Surrogate-model predictions

formula, functional, remark, result
monoclinic MoO2 (010) grown on Ge (100), surrogate r²SCAN+rVV10, this method failed a lab check: work of separation, work of interfacial separation 1.3 J/m2
RbTbSe2 (0001) grown on BaAgSb (0001), surrogate r²SCAN+rVV10, -, work of interfacial separation 0.9 J/m2
Cu2GeTe3 (121) grown on ZnAl2O4 (111), surrogate r²SCAN+rVV10, this method failed a lab check: work of separation, work of interfacial separation 1.4 J/m2
Zr (0001)/Sr2TiO4 (001), surrogate r²SCAN+rVV10, this method failed a lab check: a work of adhesion's change between two substrates, work of separation (WoS) 1.9 J/m2
ZrRu (111) grown on AgScSe2 (10-12), surrogate r²SCAN+rVV10, this method failed a lab check: work of separation, work of interfacial separation 2.4 J/m2
RuAl (110)/ZnAl2O4 (001), surrogate r²SCAN+rVV10, this method failed a lab check: a work of adhesion's change between two substrates, work of separation (WoS) 1.2 J/m2
MgTiO3 (0001) grown on SrCO3 (100), surrogate r²SCAN+rVV10, -, work of interfacial separation 1.2 J/m2
BaSiO3 (001) grown on MgF2 (101), surrogate r²SCAN+rVV10, -, work of interfacial separation 1 J/m2
Pm-3m NdZn(100) on R-3m NaYS2(10-14), surrogate r²SCAN+rVV10, this method failed a lab check: work of separation, work of interfacial separation 1.1 J/m2
NiSb (10-10) grown on GdGaO3 (100), surrogate r²SCAN+rVV10, this method failed a lab check: work of separation, work of interfacial separation 0.8 J/m2
NaHoS2 (10-14) grown on ZnSe (110), surrogate r²SCAN+rVV10, -, work of interfacial separation 0.5 J/m2
Co2B (101) grown on Ta2C (10-10), surrogate r²SCAN+rVV10, -, work of interfacial separation 6.1 J/m2
Pd(001) on Zr-ended SrZrO3(010) (orthorhombic perovskite structure), surrogate r²SCAN+rVV10, this method failed a lab check: a work of adhesion's change between two substrates, work of separation (WoS) 1.5 J/m2
Sc(0001) on Li2O(111) (antifluorite structure), surrogate r²SCAN+rVV10, this method failed a lab check: a work of adhesion's change between two substrates, work of separation (WoS) 0.8 J/m2
TiAl3 (001) grown on NaLuS2 (0001), surrogate r²SCAN+rVV10, this method failed a lab check: work of separation, work of interfacial separation 0.5 J/m2
YNi2 (110) grown on PdTe2 (0001), surrogate r²SCAN+rVV10, -, work of interfacial separation 2.5 J/m2
CuGaS2 (101) grown on Si (110), surrogate r²SCAN+rVV10, -, work of interfacial separation 1.5 J/m2
Pnma PtSi(100) on Fd-3m C(100), surrogate r²SCAN+rVV10, this method failed a lab check: work of separation, work of interfacial separation 3.7 J/m2
cubic C (110) grown on YF3 (101), surrogate r²SCAN+rVV10, -, work of interfacial separation 0.4 J/m2
Zr (0001) grown on Na2O (111), surrogate r²SCAN+rVV10, this method failed a lab check: work of separation, work of interfacial separation 0.5 J/m2
I4/mcm Zr2Si(001) on Pnnm PtGe2(010), surrogate r²SCAN+rVV10, -, work of interfacial separation 3.4 J/m2
cubic GeTe (100) grown on TiPtGe (100), surrogate r²SCAN+rVV10, -, work of interfacial separation 1.9 J/m2
CoAl (110)/YPO4 (100), surrogate r²SCAN+rVV10, this method failed a lab check: a work of adhesion's change between two substrates, work of separation (WoS) 0.8 J/m2
Fm-3m K2S(111) on P42/mnm GeO2(101), surrogate r²SCAN+rVV10, -, work of interfacial separation 0.5 J/m2